According to ML-r²SCAN, amorphous Si72Zr17Nb11 oxide (remark: a learned potential made the glass) has a static dielectric constant of 6.17.
At the ML-r²SCAN level, Al0.63Si0.22Zr0.15O1.685 glass (remark: a learned potential made the glass) shows a static dielectric constant of 9.1.